## Rb3BiCl6 [P21/c]
ML-r²SCAN+rVV10 results
hole effective mass along c: 7.5 m_e

## C11H17Br2N3Zn [P-1]
ML-r²SCAN+rVV10 shifted to the HSE06 gap results
long-wavelength refractive-index anisotropy: 0.208

## Ba4NiO12Re2 [R-3m]
ML-r²SCAN+U results
DOS effective mass md* of the conduction band: 4.4 m_e

## GaHfSn2 [P6_3/mmc]
ML-r²SCAN results
DOS(EF): 0.400 per eV per atom

## Ag2IrBr3F3 [P63mc]
ML-r²SCAN results
DOS(EF): 0.549 per eV per atom

## MnO8RaS2 [C2/m]
ML-r²SCAN+U results
valence band DOS mass: 9.5 m_e

## Co2Mo [Fd-3m]
ML-r²SCAN results
small-sphere absorption in water over the 400–700 nm range: 8.89 μm²/μm³

## NaBa2Al4(CO3)4(OH)8Cl [P4/nmm]
ML-r²SCAN+rVV10 results
basal-plane hole effective mass: 4.8 m_e

## Pt(001) on TaN(110) (rock salt structure)
ML-r²SCAN+rVV10 results
remark: this method failed a lab check
Young's contact angle: 22 degrees

## Mo4RuY5 [P4/mmm]
ML-r²SCAN results
interband contribution to ε2 at 5 eV: 8.5

## La5S4 [Cm]
ML-r²SCAN results
imaginary part of the dielectric constant at a wavelength of 633 nm: 4.6

## MoNdO4 [I4_1/a]
ML-GW (G0W0 from r²SCAN) results
remark: 4f levels left out
estimated minimum direct band gap: 1.68 eV